All values below are estimates from a machine-learned model of what the named method would give, not calculations or measurements. Some random noise has been added.

The pair stabilization energy (energy saved by combining two neutral defects into a neutral complex) that ML-HSE assigns to the nearest-neighbour configuration of Si at a site normally held by Mo and a single Al adatom in single-layer MoTe2 is 2.7 eV.
The ML-HSE number for the complex binding energy for neutral defects (energy released on pairing) of a substitutional Ge impurity at the Si site paired with a Hf interstitial (Ge$_\text{Si}$–Hf$_\text{i}$) in 3C-carborundum (F$\bar{4}$3m) is 1.5 eV.
Next is an Al interstitial next to Co replacing Ga (Al_i–Co_Ga) in gallium antimonide-I, where ML-HSE puts the binding energy Eb for neutral pair from neutral constituents (positive if bound) at about 1.68 eV.
The predicted binding energy (positive if they attract) (between neutral defects) for a vacancy of In next to interstitial Au in CuAu-I ordered InGaAs2 (P-4m2, an ordered alloy), using ML-HSE, is 2.7 eV.
Property: binding energy Eb (neutral pair from neutral constituents, energy cost of separating the pair); system: the C–Sr complex (C_i–Sr_Sc) in cubic Sc2O3; ML-HSE value: about 2.7 eV.
If you need the E$_{b}$ (positive = bound) for neutral pair from neutral constituents for the vacancy–N complex (V$_{\mathrm{Zr}}$–N$_{\mathrm{i}}$) in HZO (Pc, an ordered alloy), ML-HSE gives 5.0 eV.
This section concerns a Ni–La defect pair (Ni_i–La_Ga) in gallium(III) arsenide (GaAs), whose pair binding energy (neutral pair from neutral constituents, > 0 is attractive) in ML-HSE is 0.8 eV.
Applied to an Auᵢ-Wᵢ pair in CuAu-I ordered InGaAs₂ (P4̄m2, an ordered alloy), ML-HSE gives the binding energy (positive if they attract) (between neutral defects) as 1.3 eV.
For the neutral-pair binding energy for single-layer MoS2 with Au at a site normally held by Mo sitting right next to an extra Ti atom on the monolayer, the ML-HSE value is 5.21 eV.
Applied to the H_O-Ru_i associate in θ-Al2O3, ML-HSE gives the complex binding energy for neutral defects (positive = bound) as 4.48 eV.
We report the ML-HSE binding energy (positive if they attract) (between neutral defects) for a defect pair of W at the La position and Sr at the La position in rhombohedral LaAlO₃ (R3̄c) as 1.0 eV.
The value we adopt for the ML-HSE binding energy for neutral defects (positive means attraction) of the complex formed by O-site Se and interstitial Pd in α-quartz GeO2 (P3121) is about 0.4 eV.
